Estimated by a model fitted to DFT

Crystal & Theory & Remark & Result \\
\hline
VH$_2$(111) (Fm$\bar{3}$m) on a ZrB$_{12}$(111) (Fm$\bar{3}$m) substrate & surrogate r²SCAN+rVV10 & - & work of interfacial separation 4.8 J m-2 \\
R-3m AgScO2(0001) on R-3 ScCl3(0001) & surrogate r²SCAN+rVV10 & - & work of interfacial separation 0.5 J m-2 \\
NbIr$_3$(111) (Pm$\bar{3}$m) on an AlTi$_4$N$_3$(0001) (P6$_3$/mmc) substrate & surrogate r²SCAN+rVV10 & - & work of interfacial separation 5.8 J m-2 \\
CoGa$_3$(111) (P4$_2$/mnm) on a RuAl(100) (Pm$\bar{3}$m) substrate & surrogate r²SCAN+rVV10 & - & work of interfacial separation 4.8 J m-2 \\
DyH$_2$(111) (Fm$\bar{3}$m) on a MnPt(101) (P4/mmm) substrate & surrogate r²SCAN+rVV10 & - & work of interfacial separation 2.4 J m-2 \\
YH$_2$(111) (Fm$\bar{3}$m) on a Cu$_3$Sn(001) (Pmmn) substrate & surrogate r²SCAN+rVV10 & - & work of interfacial separation 1.6 J m-2 \\
PtAl(100) (P2$_1$3) on a CrB$_4$(101) (Pnnm) substrate & surrogate r²SCAN+rVV10 & - & work of interfacial separation 2.7 J m-2 \\
Pm-3m YPt3(100) on Pm-3m CsPbBr3(100) & surrogate r²SCAN+rVV10 & this method failed a lab check: work of separation & work of interfacial separation 1.4 J m-2 \\
Nb$_3$B$_4$(101) (Immm) on a Ti$_5$Si$_3$(10$\bar{1}$0) (P6$_3$/mcm) substrate & surrogate r²SCAN+rVV10 & - & work of interfacial separation 4.9 J m-2 \\
NdZn(100) (Pm$\bar{3}$m) on a LaRh$_2$(100) (Fd$\bar{3}$m) substrate & surrogate r²SCAN+rVV10 & - & work of interfacial separation 3.3 J m-2 \\
Gd$_2$BiO$_2$(103) (I4/mmm) on a TiB$_2$(0001) (P6/mmm) substrate & surrogate r²SCAN+rVV10 & - & work of interfacial separation 3.1 J m-2 \\
Nb$_2$C(01$\bar{1}$2) covered by Ca(001) & surrogate r²SCAN+rVV10 & this method has passed no lab check, and failed one on pairs that react & work of separation (WoS) 1.9 J m-2 \\
I4/mmm ZrH2(101) on Pm-3m LaPd3(111) & surrogate r²SCAN+rVV10 & - & work of interfacial separation 2.1 J m-2 \\
Zr$_9$S$_2$(001) (I4$_1$/amd) on a Pt$_2$Ge(10$\bar{1}$0) (P$\bar{6}$2m) substrate & surrogate r²SCAN+rVV10 & - & work of interfacial separation 4.8 J m-2 \\
TbHg(111) (Pm$\bar{3}$m) on a TiO$_2$(101) (P4$_2$/mnm) substrate & surrogate r²SCAN+rVV10 & this method failed a lab check: work of separation & work of interfacial separation 2.9 J m-2 \\
TiAl$_3$(101) (I4/mmm) on a Ta$_2$N(10$\bar{1}$0) (P$\bar{3}$1m) substrate & surrogate r²SCAN+rVV10 & - & work of interfacial separation 4.1 J m-2 \\
PtCoO$_2$(01$\bar{1}$2) (R$\bar{3}$m) on a Ni$_3$Se$_2$(11$\bar{2}$0) (R32) substrate & surrogate r²SCAN+rVV10 & - & work of interfacial separation 2.5 J m-2 \\
AgGaSe$_2$(110) (I$\bar{4}$2d) on a CuInS$_2$(101) (I$\bar{4}$2d) substrate & surrogate r²SCAN+rVV10 & - & work of interfacial separation 0.4 J m-2 \\
CdSe(110) (F$\bar{4}$3m) on a SrZn$_2$P$_2$(0001) (P$\bar{3}$m1) substrate & surrogate r²SCAN+rVV10 & - & work of interfacial separation 0.5 J m-2 \\
Pd$_7$Se$_2$(10$\bar{1}$) (P2$_1$/c) on a Ba$_3$SnO(100) (Pm$\bar{3}$m) substrate & surrogate r²SCAN+rVV10 & - & work of interfacial separation 2.2 J m-2 \\
La(111) (Fm$\bar{3}$m) on a PrCd(111) (Pm$\bar{3}$m) substrate & surrogate r²SCAN+rVV10 & - & work of interfacial separation 1.8 J m-2 \\
Pm-3m PrCd(111) on Pm-3n V3Sb(110) & surrogate r²SCAN+rVV10 & - & work of interfacial separation 3.3 J m-2 \\
TiSi(001) (Pnma) on a CdS(11$\bar{2}$0) (P6$_3$mc) substrate & surrogate r²SCAN+rVV10 & this method failed a lab check: work of separation & work of interfacial separation 1.2 J m-2 \\
Ba$_3$MgNb$_2$O$_9$(10$\bar{1}$2) (P$\bar{3}$m1) on a SrCN$_2$(11$\bar{2}$0) (R$\bar{3}$m) substrate & surrogate r²SCAN+rVV10 & - & work of interfacial separation 1.3 J m-2 \\
NbRu(101) (P4/mmm) on a TiRu(111) (Pm$\bar{3}$m) substrate & surrogate r²SCAN+rVV10 & - & work of interfacial separation 4.6 J m-2 \\
Ti$_5$Te$_4$(110) (I4/m) on a CdSnAs$_2$(110) (I$\bar{4}$2d) substrate & surrogate r²SCAN+rVV10 & this method failed a lab check: work of separation & work of interfacial separation 0.7 J m-2 \\
CoSn(20$\bar{2}$1) (P6/mmm) on a VNi$_3$(101) (I4/mmm) substrate & surrogate r²SCAN+rVV10 & - & work of interfacial separation 3.9 J m-2 \\
P-3m1 PtTe2(0001) on I41/amd ScVO4(100) & surrogate r²SCAN+rVV10 & this method failed a lab check: work of separation & work of interfacial separation 0.4 J m-2 \\
FeF$_2$(001) (P4$_2$/mnm) on a HfGeO$_4$(001) (I4$_1$/a) substrate & surrogate r²SCAN+rVV10 & - & work of interfacial separation 1.5 J m-2 \\
RuB$_2$(100) (Pmmn) on a ThIr$_5$(0001) (P6/mmm) substrate & surrogate r²SCAN+rVV10 & - & work of interfacial separation 5.2 J m-2 \\
V$_3$S(110) (I$\bar{4}$2m) on an AlSb(100) (F$\bar{4}$3m) substrate & surrogate r²SCAN+rVV10 & this method failed a lab check: work of separation & work of interfacial separation 1.8 J m-2 \\
P63/mcm Hf5Al3N(10-10) on Pm-3m KZnF3(110) & surrogate r²SCAN+rVV10 & this method failed a lab check: work of separation & work of interfacial separation 1.5 J m-2 \\